# Output of a DFT surrogate for known or invented materials

Crystal; Symmetry; Functional; Universal anisotropy index
Mg4CuZn2 intermetallic; R-3m, No. 166; ML-r²SCAN; 1.20
CrAgAl2 intermetallic; Fm-3m, No. 225; ML-r²SCAN; 3.0
copper gallium chromium sulfide (Cu2Ga3CrS8); R-3m, No. 166; ML-r²SCAN; 0.40
Mo2Mn4GaAu; P4/mmm; ML-r²SCAN; 0.96
ZrTi2V2Pd2 intermetallic; C2/m, No. 12; ML-r²SCAN; 0.76
nickel indium fluoride (NiInF6); P-1, No. 2; ML-r2SCAN+U; 4.0
Ta3As4PSe16; P2/m, No. 10; ML-r2SCAN+rVV10; 3.2
Ag3Hg2In intermetallic; P-3m1, No. 164; ML-r²SCAN; 10.7
Ce7Os7Pb9; P21/m; ML-r²SCAN; 0.66
K3B6H12S4Br; P63mc; ML-r²SCAN; 0.102
Sc6WBi2 intermetallic; P-62m, No. 189; ML-r²SCAN; 0.249
C26H20Mn2N4O12P2; P-1; ML-r²SCAN; 5.2